1. CaRh2(P2O7)2 (P-1, no. 2), at a temperature of 300 K: ML-r2SCAN meta-GGA isochoric heat capacity 2.24 MJ/(m³ K)
2. Ba2CaAs2 (Ibam), at 300 K: ML-r2SCAN+rVV10 isochoric heat capacity 1.14 MJ/(m³ K)
3. BaIn2Se2Te2 (Cccm, no. 66), at a temperature of 300 K: ML-r2SCAN+rVV10 isochoric heat capacity 1.16 MJ/(m³ K)
4. Y3NS3 (P21/c, no. 14), at a temperature of 300 K: ML-r2SCAN meta-GGA isochoric heat capacity 1.73 MJ/(m³ K)
5. MgTa2O6 (P21/c, no. 14), at a temperature of 300 K: ML-r2SCAN meta-GGA isochoric heat capacity 2.68 MJ/(m³ K)
6. GeSe (Pnma, no. 62), at a temperature of 300 K: ML-r2SCAN+rVV10 isochoric heat capacity 1.70 MJ/(m³ K)
7. Ca2AlTaO6 (Fm-3m, no. 225), at a temperature of 300 K: ML-r2SCAN meta-GGA isochoric heat capacity 2.83 MJ/(m³ K)
8. YLiZnP2 (P3m1, no. 156), at a temperature of 300 K: ML-r2SCAN meta-GGA isochoric heat capacity 2.03 MJ/(m³ K)